Learned estimates of DFT results (not calculations)

With ML-r²SCAN, we obtain for MgMo2N4 [R-3m] (at 300 K) an isotopically pure lattice thermal conductivity of 41 W/(m K).

With ML-r2SCAN+rVV10 with HSE06 band edges, we obtain for a vanadium-for-Mg substitution in CdMgTe$_2$ [P4mm] (remark: further charges may be stable) a transition level above valence band (0/-1) of 2.34 eV.

With ML-r²SCAN, we obtain for the (110) surface of K7Hf4AgO12 [I-4] a surface energy of 0.71 J/m2.

Calculations on the (0001) surface of RbLiAl8V2O18 [P-3m1] with ML-r²SCAN yield a surface energy of 0.20 J/m2.

With ML-r²SCAN, we obtain for AgNiO$_2$N$_5$ [Pna2$_1$] a hole mass of 4.8 m_e.

With ML-r²SCAN, we obtain for Sc$_4$MgBaAu$_9$ [I4] a phonon-limited resistivity at 300 K of 27.4 μΩ cm.

Calculations on 2L-CuGaSb$_2$Se$_6$ with ML-r2SCAN+rVV10 (remark: this method failed a lab check) yield a work of separation of 0.327 J/m².

With ML-r²SCAN, we obtain for the (105) surface of ThSi2 [I41/amd] a surface energy of 0.98 J/m2.

With ML-r2SCAN+rVV10, we obtain for C$_{16}$H$_{12}$O$_{10}$ [P-1] (at 300 K) an isotopically pure lattice thermal conductivity of 1.82 W/(m K).

With ML-r2SCAN with HSE06 band edges, we obtain for a MgRh/H-terminated diamond (100) Schottky junction (remark: this method failed a lab check) an electron barrier of 4.53 eV.

Calculations on Ba4Na2Sc2CdCl18 [Fd-3m] with ML-LAK yield an energy of formation of -2.44 eV/atom.

Calculations on an YGe (010)/BaAl$_2$Te$_4$ (100) stack, fit 2 with ML-r2SCAN+rVV10 (remark: this method failed a lab check) yield a work of separation of 0.67 J/m².

With ML-r2SCAN with HSE06 band edges, we obtain for an YH$_2$/InGaP$_2$ (001) Schottky junction (remark: this method failed a lab check) an electron barrier of 0.51 eV.

Calculations on C15H20Te4 [C2/m] with ML-r2SCAN+rVV10 yield a mean electron mass of 1.30 m_e.

With ML-r²SCAN, we obtain for Cr$_2$Cu$_6$B [Fm-3m] an energy of formation of 0.10 eV/atom.

Calculations on C$_5$H$_8$N$_4$OS [P2$_1$/c] with ML-HSE yield an estimated band gap of 4.45 eV.

With ML-r2SCAN+rVV10, we obtain for a CuMnAs (100)/RbTmS$_2$ (0001) stack (remark: this method failed a lab check) a work of separation of 0.33 J/m².

With ML-r²SCAN, we obtain for a neutral N vacancy in W3BeN [Pm-3m] (N-rich) a defect formation energy of 0.93 eV.

With ML-r2SCAN with HSE06 band edges, we obtain for Zr3Ir on β-Ga2O3(100) (remark: this method failed a lab check) an electron barrier of 0.11 eV.

With ML-r²SCAN, we obtain for glassy Se$_{61}$Si$_{21}$As$_{18}$ (remark: a learned potential made the glass) a static dielectric constant of 7.28.

Calculations on Mg(HSO4)2 [P21/c] with ML-HSE yield an electronic permittivity of 2.23.

Calculations on the (011) face of TlMgNiF$_6$ [C2/c] (from the bulk band edges) with ML-r2SCAN+U yield an ionization energy of 7.20 eV.

With ML-r2SCAN+rVV10, we obtain for AuScTe$_3$ [P1] a bulk modulus of 31.2 GPa.

With ML-r²SCAN, we obtain for Ca$_2$BiIn$_3$S$_8$ [C2/m] a static permittivity of 19.0.

With ML-r2SCAN+rVV10, we obtain for the (210) face of LiS$_2$ [Pa-3] a work function of 5.02 eV.

With ML-GGA-PBEsol, we obtain for the (110) face of Ta$_2$CrPt$_9$ [P4/mmm] a surface energy of 2.39 J/m2.

With ML-r2SCAN+rVV10, we obtain for Rb$_6$InS$_4$ [P6$_3$mc] an estimated band gap of 0.00 eV.

With ML-r²SCAN, we obtain for the (210) face of NiGe$_6$ [I4/mmm] an adsorption energy of H by r2SCAN of -0.03 eV.

With ML-r²SCAN, we obtain for a neutral O vacancy defect in C$_{10}$H$_{17}$ON [P1] (O-rich) a defect formation energy of 3.23 eV.

Calculations on Li3Ag3Sn [R3m] with ML-r2SCAN+rVV10 yield a shear modulus of 20.8 GPa.

With ML-r²SCAN, we obtain for MnPd$_6$ [R-3m] a plasma frequency of 4.87 eV.

With ML-r2SCAN on a learned potential's paths, we obtain for migration of the O vacancy in BaBO$_3$ [C2/c] (path: the easiest) a migration barrier of 0.80 eV.